Calculated results with some random noise added

rutile TiO2, nearest-neighbour configuration of Al on the Ti sublattice and a vacancy on the O sublattice
functional: approximate HSE06
remark: sensitive to the host's soft mode
transition level above valence band (+2/+1): 0.23 eV

cubic BN, Mg occupying one B site and a single Si atom replacing B side by side
functional: approximate HSE06
pair binding energy (Mg_B(0) + Si_B(+1) → Mg_B–Si_B(+1)): 0.31 eV

ZrO2 in P42/nmc, Na migration by the interstitial mechanism, tetragonal, charge +1
functional: approximate r2SCAN
remark: With this defect the whole of the smaller supercell can distort from the tetragonal structure, and fall in r2SCAN by 0.2 eV; The lowest form's or the saddle's largest moves, in the smaller cell and then in HSE06, add up to over 0.8 Å, so HSE06's value is less sure
migration enthalpy (in all three dimensions): 2.23 eV

diamond cubic Si in Fd-3m, one P atom in place of a host Si atom directly beside the Au_Si substitutional defect
functional: approximate HSE06
(+1/0) level measured from the valence band maximum: 0.06 eV

α-Al2O3, yttrium in place of one aluminum atom beside substitutional hafnium on the aluminum sublattice
functional: approximate HSE06
binding energy (positive if they attract) (Hf_Al(+1) + Y_Al(0) → Hf_Al–Y_Al(+1)): 0.3 eV

β-Ga2O3, complex of Al substituting for Ga and N at an O site
functional: approximate HSE06
remark: Al_Ga–N_O(+4) has rearranged away from the named sites; the host may rearrange around Al_Ga–N_O(+4)
complex binding energy, Al_Ga(0) + N_O(+4) → Al_Ga–N_O(+4): -0.31 eV

polar orthorhombic HfO2, C at a site normally held by O and C at a site normally held by O on neighbouring sites
functional: approximate HSE06
remark: a level of C_O–C_O may be missing
ε(-1/-2) above the valence band maximum: 3.78 eV

bixbyite In2O3, C_O-H_i pair
functional: approximate HSE06
energy gain upon C_O(+2) + H_i(+1) + 4 e⁻ → C_O–H_i(-1): 1.36 eV

Hf0.5Zr0.5O2 in hafnia's polar orthorhombic form, with Hf and Zr in alternate (001) planes, single H interstitial with La at a site normally held by Zr as its nearest neighbour
functional: approximate HSE06
ε(+1/0) referenced to the valence band edge: 0.21 eV

β-Si3N4, complex of Al in place of one Si atom and substitutional C on the Si sublattice
functional: approximate HSE06
charge-conserving binding energy for Al_Si(-1) + C_Si(-2) → Al_Si–C_Si(-3): -0.5 eV

α-GaN, As occupying one N site next to Sn on the Ga sublattice
functional: approximate HSE06
binding energy (positive if they attract) (between neutral defects): 0.11 eV

hexagonal La2O3, nearest-neighbor pair of substitutional nitrogen on the oxygen sublattice and a N_O substitution
functional: approximate HSE06
remark: the host may rearrange around N_O–N_O(+8); N_O–N_O(+8) may not be converged; N_O–N_O(+4) may not be converged; a level of N_O–N_O may be missing
transition level above valence band (+8/+4): 0.36 eV

4H-SiC in P63mc, B_Si-Cl_C pair
functional: approximate HSE06
binding energy evaluated at the valence band's top: 2.74 eV

diamond-cubic Ge in Fd-3m, Bi on Ge's site next to a vacancy of Ge
functional: approximate HSE06
binding energy (positive if they attract) (Bi_Ge(+1) + v_Ge(-3) → Bi_Ge–v_Ge(-2)): 1.61 eV

Cu2O in Pn-3m, Ag migration by the interstitial mechanism, cuprite, charge +1
functional: approximate r2SCAN
remark: The lowest form's or the saddle's largest moves, in the smaller cell and then in HSE06, add up to over 0.8 Å, so HSE06's value is less sure
migration energy (in all three dimensions): 0.03 eV

α-quartz SiO2, C on O's site next to a vacancy of O
functional: approximate HSE06
remark: C_O–v_O(0) has rearranged away from the named sites; C_O–v_O(-1) has rearranged away from the named sites
depth of the 0/-1 level below the CBM: 3.42 eV

2H-WSe2 in P63/mmc, complex of a single Cl atom replacing Se and Re at a site normally held by W at nearest-neighbour separation
functional: approximate HSE06
remark: the donor level of Re_W is probably too deep
binding energy (attraction positive) for Cl_Se(+1) + Re_W(+1) → Cl_Se–Re_W(+2): -0.88 eV

rutile SnO2 in P42/mnm, Zn_Sn-Zn_Sn pair
functional: approximate HSE06
complex binding energy for total charge -3: -0.03 eV

HfSiO4 in I41/amd, N on the O site
functional: approximate HSE06
remark: N_O(+5) may not be converged; the host may rearrange around N_O(+5)
ε(+5/+2) referenced to the valence band edge: 0.32 eV

quartz-type GeO2, vacancy on the Ge sublattice paired with the V_O defect at nearest-neighbour distance
functional: approximate HSE06
remark: the host may rearrange around v_Ge–v_O(0); v_Ge–v_O(0) may not be converged; v_Ge–v_O can rearrange into a lower defect
transition level above valence band (0/-2): 3.46 eV